Estimated by a model fitted to DFT

{"compound": "tantalum nitride (10-10) [P-6m2]/Ca4P2O(001) [I4/mmm] interface", "method": "ML-predicted r2SCAN+rVV10", "remark": "this method failed a lab check: work of separation", "work of separation per unit area [J m-2]": 1.4}
{"compound": "Sr(001) on LiGaO2(100) (β-NaFeO2 structure)", "method": "ML-predicted r2SCAN+rVV10", "remark": "this method failed a lab check: a work of adhesion's change between two substrates", "interface separation energy [J m-2]": 2.2}
{"compound": "silver(100) [Fm-3m]/sodium(100) [Im-3m] interface", "method": "ML-predicted r2SCAN+rVV10", "work of separation per unit area [J m-2]": 1.1}
{"compound": "NaInSe2(10-14) [R-3m]/rubidium fluoride (100) [Fm-3m] interface", "method": "ML-predicted r2SCAN+rVV10", "work of separation per unit area [J m-2]": 0.4}
{"compound": "Cmcm HfTe5(010) on Fm-3m Mg2Si(111)", "method": "ML-predicted r2SCAN+rVV10", "remark": "this method failed a lab check: work of separation", "work of separation per unit area [J m-2]": 0.4}
{"compound": "aluminum(001)/β-silicon nitride-type silicon nitride (10−10) interface", "method": "ML-predicted r2SCAN+rVV10", "remark": "this method failed its lab check", "interface separation energy [J m-2]": 2.4}
{"compound": "molybdenum disulfide (0001) [R3m]/La2Pd2O5(110) [P42/m] interface", "method": "ML-predicted r2SCAN+rVV10", "work of separation per unit area [J m-2]": 0.6}
{"compound": "BaAg5(0001) [P6/mmm]/ceria(111) [Fm-3m] interface", "method": "ML-predicted r2SCAN+rVV10", "remark": "this method failed a lab check: work of separation", "work of separation per unit area [J m-2]": 1.2}